crystal & symmetry & system & functional & constant-volume heat capacity [MJ/(m³ K)] \\
\hline
Tb4N2S3 & C2/m & at 300 K & ML-r²SCAN & 1.7 \\
YON & R3 & at 300 K & ML-r²SCAN & 2.4 \\
Gd2(CN2)3 & No. 167 & at T = 300 K & ML-r²SCAN & 1.7 \\
ZnFeON & No. 26 & at T = 300 K & ML-r²SCAN & 2.8 \\
PbNiO2 & No. 12 & at T = 300 K & ML-r²SCAN & 2.3 \\
LiFe8O12 & No. 5 & at T = 300 K & ML-r2SCAN+U & 3.1 \\
Zr3GeO8 & No. 215 & at T = 300 K & ML-r²SCAN & 2.8 \\
Cs4CdZn3F12 & R-3m & at 300 K & ML-r2SCAN+U & 2.3 \\